Estimates, from a fitted model

Columns: ML-estimated cell parameter a [Å]; ML-estimated highest optical mode frequency [cm^-1]
PrCo0.36Ir1.44As2 (praseodymium cobalt iridium arsenide) (I4/mmm) | 4.463 265
KTmSe2 (potassium thulium selenide) (R-3m) | 4.150 189
Al2Te9Pd14 (I4/m) | 9.46 284
Nd4GdGe4 (neodymium gadolinium germanide) (P4_12_12) | 8.73 210
Ni1.89Mg0.11GeO4 (Fd-3m) | 8.57 769
Mn3RhO (manganese rhodium oxide) (Pm-3m) | 3.956 449
Nb2AgBiO7 (niobium silver bismuth oxide) (I4_1/acd) | 6.72 878
intermetallic ScCu2Cd (Fm-3m) | 6.40 233